Estimates, from a fitted model

For each compound: ML-estimated band gap [eV]; ML-estimated shear modulus μ [gigapascals]
NaGeAs 0.89 22.9
NaOCN₀.₉₂Ca₀.₀₈ 5.04 11.3
PbSrS₂ 1.95 29.6
Ge₀.₉₄Sn₀.₀₆O₂ 4.49 70
In₀.₂Bi₁.₈Se₃ 0.61 17.9
Sb₂SmO₄I 2.02 33.9
Cd₀.₂₅Hg₀.₇₅S 1.09 16.3
Sr3Se3BrO8 4.32 24.9
Nd₂ICN₃ 2.89 25.4
RbP₄Te₆ 1.19 10.9
Cs₀.₃Rb₀.₇SnI₃ 1.49 7.1
ordered K₀.₅Li₁.₅SiN₂ 4.71 63
MgKAsO₄ 5.54 26.9
SnGa₂BaS₆ [P1, no. 1] 2.95 20.0
ZrAgRbTe₃ [Pnma, no. 62] 0.53 13.7
La3CuGe0.75Sn0.25Se7 1.87 26.9
Cu₀.₄Mn₀.₃Sr₀.₃MoO₃.₉₆S₀.₀₄ 1.78 29.4
BiSeI₀.₂Cl₀.₈ 1.42 12.9
Ta₂Li₃AsS₁₁ 2.08 14.3
YCu₂.₄Ag₀.₆Te₃ 0.46 23.1
Mo0.8W0.2O2 0.95 100
double perovskite NbDySr₂O₆ 3.83 75
Sn₃Bi₄S₉ 0.84 21.4
Sr₃P₁.₈As₀.₂O₈ 6.40 44.9
Na₂K₃GeAs₃ 1.18 12.3
Tl8GeS6 1.46 8.9
TlSm₀.₄Nd₀.₆Se₂ 1.46 22.1
Co₀.₀₁Fe₀.₉₉S 0.84 34.2
Rb2ZnIn4S8 2.87 14.7
Tl₂CoGeSe₄ 1.26 12.5
La₀.₁₁Fe₀.₈₉N 0.29 80
LaSeO 1.74 36.1